Surrogate-model predictions

crystal, symmetry, system, functional, remark, result
monoclinic HfO2, -, substitutional Be on the Hf sublattice next to Ta substituting for Hf, ML-predicted HSE06, -, binding energy (positive if they attract) (Be_Hf(-2) + Ta_Hf(0) → Be_Hf–Ta_Hf(-2)) 0.23 eV
alpha-Al2O3, R-3c, one N atom in place of a host O atom with Cl at an interstitial site as its nearest neighbour, surrogate HSE06, -, equilibrium binding energy at mid-gap 1.07 eV
diamond cubic Si, -, single K interstitial directly beside the N_i defect, surrogate HSE06, -, energy released by the reaction K_i(+1) + N_i(0) → K_i–N_i(+1) 0.66 eV
monoclinic Ga2O3, -, one Y atom in place of a host Ga atom and a vacancy left by a missing Ga atom on neighbouring sites, ML-estimated HSE06, shallow levels aren't counted, ε(0/-1) above the valence band maximum 1.57 eV
Mo, Im-3m, "C(Mo) diffusing via V(Mo), bcc", ML-predicted r2SCAN, -, migration enthalpy 1.53 eV
MgO, -, "P substituting Mg and migrating via a Mg vacancy in charge state +1, rock-salt", ML-estimated r2SCAN, -, energy barrier for diffusion (excluding formation) 3.06 eV
wurtzite ZnO, -, nearest-neighbor pair of a zirconium atom occupying a zinc site and a sodium atom occupying a zinc site, ML-predicted HSE06, -, pair binding energy (Na_Zn(-1) + Zr_Zn(+2) → Na_Zn–Zr_Zn(+1)) 1.06 eV
hexagonal gallium nitride, -, complex formed by a Cd-on-Ga substitution and interstitial vanadium, ML-estimated HSE06, -, association energy for EF at the CBM (positive if bound) 0.67 eV
4H-SiC, P63mc, complex of one N atom in an interstitial position and a single Cl interstitial at nearest-neighbour separation, ML-HSE06, shallow levels aren't counted, energy of the +1/0 transition above the valence band top 0.99 eV
wurtzite AlN, P63mc, P on N's site next to Sc on Al's site, ML-estimated HSE06, -, binding energy for all-neutral constituents -0.1 eV
"SiGe, ordered as zinc blende (the real alloy is random)", -, N_i interstitial beside Sb at a Ge site, surrogate HSE06, -, binding energy (Fermi level at the conduction band's bottom) 0.55 eV
zinc-blende GaP, -, nearest-neighbor pair of a P interstitial and an I_P substitution, ML-HSE06, -, complex binding energy for total charge -1 0.63 eV
β-Si3N4, -, Y_Si-Zr_Si pair, ML-predicted HSE06, shallow levels aren't counted, "-1/-2 level, VBM-referenced 4.83 eV"
germanium, -, P_Ge-C_i complex, ML-HSE06, -, energy released by the reaction P_Ge(+1) + C_i(-1) + e⁻ → P_Ge–C_i(-1) 1 eV
"Hf0.5Zr0.5O2 in hafnia's polar orthorhombic form, with Hf and Zr in alternate (001) planes", -, Mn_Zr-Zn_Zr complex, estimated HSE06, shallow levels aren't counted, transition level for -1/-2 relative to the VBM 1.62 eV
monoclinic ZrO2, P21/c, nearest-neighbour pair of substitutional Ga on the Zr site and As substituting for O, ML-estimated HSE06, -, binding energy of the complex formed via As_O(-1) + Ga_Zr(-1) → As_O–Ga_Zr(-2) 0.79 eV
orthorhombic Si2N2O, -, substitutional Lu on the Si sublattice paired with a Cr interstitial, surrogate HSE06, -, binding energy of the -2 complex -0.01 eV
zinc-blende GaSb, -, complex of Ag in place of one Ga atom and a Ga_Sb substitution, ML-HSE06, -, "complex binding energy, Ag_Ga(0) + Ga_Sb(-1) → Ag_Ga–Ga_Sb(-1) 0.7 eV"
cubic Y2O3, Ia-3, P substituting for O with the V_Y defect as its nearest neighbour, ML-estimated HSE06, -, complex binding energy for total charge -4 -0.2 eV
bulk 2H-MoS2, -, +4 state of interstitial Si, ML-estimated r2SCAN, -, migration barrier 1.61 eV
ZnSe, F-43m, "W hopping via vacancies, zinc-blende, on Zn's site, paired with a vacancy of Zn, charge -2", surrogate r2SCAN, -, migration barrier 1.79 eV
bulk hexagonal BN, -, complex of Mg substituting for B and an extra F atom between lattice sites at nearest-neighbour separation, ML-HSE06, -, binding energy for E_F pinned at the conduction band's bottom 0.15 eV
alpha-quartz SiO2, P3221, F_O-C_i pair, ML-HSE06, -, neutral complex dissociation energy 3.51 eV
InGaZnO4, P2/m, "Hf on In's site next to Na on Zn's site, an ordered alloy", estimated HSE06, -, binding energy of the +1 complex 0.18 eV